formula & theory & remark & work of separation [J/m²] \\
\hline
Cu$_{2}$HgSiTe$_{4}$(001) with a cubic GaN(110) overlayer & ML-r²SCAN+rVV10 & this method failed a lab check & 0.79 \\
KInTe$_{2}$(110) with a HfO$_{2}$(010) (Pbca) overlayer & ML-r²SCAN+rVV10 & this method failed a lab check & 0.47 \\
AlN(11$\bar{2}$0) with a Pt$_{2}$Te$_{3}$(0001) overlayer & ML-r²SCAN+rVV10 & this method failed a lab check & 0.48 \\
CuAlS$_{2}$(110) with a WB(001) overlayer & ML-r²SCAN+rVV10 & this method failed a lab check & 1.39 \\
Cmcm TaB(010) on Pbca HfO2(011) & ML-r²SCAN+rVV10 & this method failed a lab check & 2.52 \\
In$_{4}$Sn$_{3}$O$_{12}$(001) with a Ba$_{2}$NF(10$\bar{1}$4) overlayer & ML-r²SCAN+rVV10 & this method failed a lab check & 1.79 \\
P4/mmm TiAl(101) on I41/a ZrGeO4(001) & ML-r²SCAN+rVV10 & this method failed a lab check & 2.46 \\
Pr$_{2}$O$_{2}$Te(103) with a CaMgC$_{2}$O$_{6}$(10$\bar{1}$4) overlayer & ML-r²SCAN+rVV10 & this method failed a lab check & 0.84 \\
Fm-3m Al(111) on Fm-3m GdSb(100) & ML-r²SCAN+rVV10 & this method failed a lab check & 1.09 \\
AuI(001) with a Mo$_{3}$Ga(100) overlayer, coincidence cell 2 & ML-r²SCAN+rVV10 & this method failed a lab check & 1.43 \\
cubic CdS(110) with a CuAlSe$_{2}$(101) overlayer & ML-r²SCAN+rVV10 & this method failed a lab check & 0.71 \\
AlN(11$\bar{2}$0) with a NaF(100) overlayer & ML-r²SCAN+rVV10 & this method failed a lab check & 1.15 \\
KF(100) with a CoSn(0001) overlayer & ML-r²SCAN+rVV10 & this method failed a lab check & 0.31 \\
Cu(100) with a BaTe(100) overlayer, coincidence cell 4 & ML-r²SCAN+rVV10 & this method failed a lab check & 1.12 \\
Fm-3m CoSi2(111) on R3m InGaZnO4(11-20) & ML-r²SCAN+rVV10 & this method failed a lab check & 1.85 \\
R-3m KErTe2(0001) on Pm-3m HoTl(110) & ML-r²SCAN+rVV10 & this method failed a lab check & 0.29 \\
Sr$_{2}$TiO$_{4}$(110) with a SrNbO$_{3}$(010) overlayer & ML-r²SCAN+rVV10 & this method failed a lab check & 1.94 \\
Pmmn Cu3Ge(001) on Pmn21 WTe2(001) & ML-r²SCAN+rVV10 & this method failed a lab check & 0.60 \\
P63mc MgTe(10-10) on F-43m BeTe(100) & ML-r²SCAN+rVV10 & this method failed a lab check & 0.61 \\
InSe(0001) (P6$_{3}$/mmc) with a NbSe$_{3}$(001) overlayer & ML-r²SCAN+rVV10 & this method failed a lab check & 0.26 \\
Pbcm CaNb2O4(010) on F-43m CdTe(100) & ML-r²SCAN+rVV10 & this method failed a lab check & 1.04 \\
NbP(103) with a V$_{3}$Si(100) overlayer & ML-r²SCAN+rVV10 & this method failed a lab check & 3.73 \\
Mg$_{2}$GeO$_{4}$(110) with a MgB$_{4}$(001) overlayer & ML-r²SCAN+rVV10 & this method failed a lab check & 2.69 \\
P63/mmc Ti3Al(10-10) on Fm-3m NbN(100) & ML-r²SCAN+rVV10 & this method failed a lab check & 3.49 \\